Surrogate-model predictions for known or invented materials (not simulated directly).

Calculations on amorphous Al0.37Zr0.31W0.23Sc0.09O2 with ML-r2SCAN+rVV10 (remark: a learned potential made the glass) yield a formation energy per atom of -3.09 eV/atom.
Calculations on CoCdLa2O6 [R-3] with ML-r2SCAN+U yield an E_form of -2.49 eV/atom.
With ML-r2SCAN meta-GGA, we obtain for a neutral selenium-site vacancy in Ca3Tm2TlSe5 [Cmcm] (Se-rich limit) an E_form of 4.73 eV.
Calculations on I4/mmm Sr4P2O(110) on P-3m1 Nd2O3(0001) with ML-r2SCAN+rVV10 (remark: this method failed a lab check) yield an ideal work of separation (W_sep) of 0.58 J m⁻².
Calculations on ThLaNSe2 [Cm] with ML-r2SCAN+rVV10 yield a predicted electronic band gap of 2.03 eV.
Calculations on a substitutional lanthanum impurity at the lead site in potassium lead sulfate [R-3m] with ML-r2SCAN with HSE06 band edges (remark: further charges may be stable) yield a (0/+) CTL above the VBM of 4.71 eV.
Calculations on the KHoS2(0001)/Si(111) heterointerface with ML-r2SCAN+rVV10 with HSE06 band edges (remark: 4f levels left out) yield a valence-band edge of KHoS2 above that of Si of 0.10 eV.
With ML-r2SCAN+rVV10, we obtain for the SeTaOF5·4H2O (101) surface [P21] a specific surface energy of 0.25 J m⁻².
With ML-r2SCAN+rVV10, we obtain for amorphous Si0.57Ca0.27Al0.16O1.65 (remark: a learned potential made the glass) an elastic modulus of 73 GPa.
With ML-r2SCAN+rVV10 with HSE06 band edges, we obtain for a substitutional fluorine impurity at the selenium site in barium diselenide [C2/c] (at the chemical potential limit most favorable to the defect) (remark: further charges may be stable) a formation energy (EF = Eg/2) of 1.13 eV.
Calculations on LaGeN6 [P6/mmm] with ML-r2SCAN+D4 yield an E_form of -0.22 eV/atom.
With ML-r2SCAN meta-GGA, we obtain for the a-SiO2/a-HfO2 heterostructure with a ternary oxide interlayer of 75 cation% Li and 25 cation% In (remark: a learned potential made the glass; this method failed a lab check; the HfO2 is largely crystalline) a Vt shift of -0.760 V.
With ML-r2SCAN meta-GGA, we obtain for the (101) surface of ZrO(SeO3) [P21/m] (from the bulk band edges) an ionization energy of 7.36 eV.
Calculations on GaMn5Se8 [F-43m] with ML-r2SCAN meta-GGA yield a modulus of elasticity in shear of 17.1 GPa.
Calculations on the Al4Ca7Ge6 (100) surface [Amm2] with ML-r2SCAN meta-GGA yield a work function Φ of 3.12 eV.
With ML-r2SCAN+U, we obtain for W2O2(AsO4)(As2O7) [P21/c] an electron band mass of 2.9 m0.